Output of a DFT surrogate for possibly hypothetical materials.

Q: What does ML-DFT-r2SCAN give for Ga/Si site exchange in ZrGa₆Si₃CO₁₉ in P2/m, No. 10 (charge: 0)?
A: The formation energy of a close antisite pair is 1.10 eV.

Q: What does ML-DFT-r2SCAN give for Ca/Pd site exchange in Ca₂PdSb in P2₁/m, No. 11 (charge: 0)?
A: The formation energy of a close antisite pair is 2.22 eV.

Q: What does ML-r2SCAN+rVV10 give for amorphous Fe71Mg18Al11 oxide (remark: a learned potential made the glass)?
A: The formation energy per atom is -2.34 eV/atom.

Q: What does ML-r2SCAN+rVV10 with HSE06 band edges give for the Cmce Ga(111)/R-3 CaPtF₆(01-12) contact (remark: this method failed a lab check)?
A: The n-type barrier height is 1.09 eV.

Q: What does ML-r2SCAN+U and HSE06 give for Ba3Co2O5Cl2 in P-1?
A: The electronic part of the relative permittivity (εel) is 4.04.

Q: What does ML-DFT-r2SCAN give for Ta₄VC₅ in I4/m, No. 87?
A: The incompressibility is 323 GPa.

Task: estimate the ML-r2SCAN+rVV10 result for CaZnTe2 in Pmc21 (remark: without LO-TO splitting).
Answer: highest phonon wavenumber at q = 0 (without LO–TO splitting) 226 cm⁻¹

Q: What does an ML model of a dielectric-dependent hybrid with spin–orbit coupling give for the CaGe₀.₅Zr₀.₅O₃/Ag₀.₅K₀.₅SbO₃ heterojunction, strained to LaScO₃ (001) (remark: this method failed a lab check)?
A: The CBO (second layer − the first layer) is -4.01 eV.

Q: What does ML-DFT-r2SCAN give for SbAsSe₃ in P-42m, No. 111?
A: The electronic part of the relative permittivity (εel) is 19.2.

Task: estimate the ML-DFT-r2SCAN result for LaTlO3 in P-1 (at 300 K).
Answer: lattice thermal conductivity κ_pure of isotopically pure material 2.54 W m⁻¹ K⁻¹

Q: What does ML-r2SCAN+rVV10 give for RbCuScCl₆ in C2, No. 5?
A: The estimated band gap is 1.00 eV.

Q: What does ML-DFT-r2SCAN give for Ni2Ga3 on Ga2AsSb(001)?
A: The interfacial energy γ is 1.01 J m-2.

Task: estimate the ML-r2SCAN, quasi-harmonic to first order result for KTa₃O₈ in P2₁/c, No. 14.
Answer: r2SCAN-calculated average linear thermal expansivity at T = 300 K 7.7 10⁻⁶/K

Q: What does ML-DFT-r2SCAN give for GdRh₃Th₂(11-21) in P6/mmm, No. 191?
A: The surface energy is 1.26 J m-2.

Q: What does ML-r2SCAN+U give for CdMn₂(YO₃)₂ in R-3, No. 148 (temp. 300 K)?
A: The lattice thermal conductivity κ_pure of isotopically pure material is 4.0 W m⁻¹ K⁻¹.

Task: estimate the ML-r2SCAN+rVV10 result for CaPS₃ (2L) (remark: this method failed a lab check).
Answer: work of separation 0.203 J m-2